# Properties predicted by machine learning for possibly hypothetical materials

CoPt (100) on top of ZnSiCs2 (110) [I-42d] was studied in ML-r2SCAN+rVV10 (remark: this method failed a lab check), where its work per unit area to separate the interface into two free surfaces equals 1.9 J/m^2. Within ML-r2SCAN+rVV10 with HSE06 band edges, Fm-3m TiN(100) on I-42d ZnCN2(110) (remark: this method failed a lab check) is found to have a Φ_Bn of 1.9 eV. Within ML-DFT-r2SCAN, intermetallic LiLa2Mg16In2 [No. 87] is found to have a bulk modulus of 40 GPa. Within ML-HSE06 + SOC, In0.875Al0.0625Ga0.0625As/Al0.5625Ga0.4375As0.4375Sb0.5625 on InP(001) (remark: this method failed a lab check) is found to have a band offset CBM(Al0.5625Ga0.4375As0.4375Sb0.5625) − CBM(In0.875Al0.0625Ga0.0625As) of 1.1 eV. Within ML-DFT-r2SCAN, amorphous Si0.37Y0.34Bi0.29O0.988N0.465 (remark: a learned potential made the glass) is found to have a zero-frequency dielectric constant of 17. Within ML-DFT-HSE06, the (0001) KSr(CO3)F surface [No. 187] (from the bulk band edges) is found to have an E_vac − E_VBM of 5.8 eV. Within ML-r2SCAN+rVV10 with HSE06 band edges, PaAs2 (101) on top of SrO2 (001) (remark: this method failed a lab check) is found to have a Φ_Bn of 3.0 eV. the potassium barium gallium oxide KBa2GaO4 [No. 62] was studied in ML-DFT-r2SCAN, where its high-frequency dielectric constant equals 3.5. Bi diffusion via vacancies in Bi2O2S [No. 58] (ion charge: 3, path: the easiest) was studied in ML-r2SCAN on a learned potential's paths, where its migration barrier E_m equals 2.0 eV. amorphous La0.52In0.48O0.766N0.49 was studied in ML-r2SCAN with HSE06's shift (remark: a learned potential made the glass; this method failed a lab check), where its predicted Tauc gap energy E_T equals 2.4 eV. Within ML-DFT-r2SCAN, Ge in W at 750 K is found to have a Gibbs energy of GB segregation of -1.5 eV. Fm-3m CsF(100) on Pbca PdSe2(001) was studied in ML-r2SCAN+rVV10 (remark: this method failed a lab check), where its work per unit area to separate the interface into two free surfaces equals 0.3 J/m^2.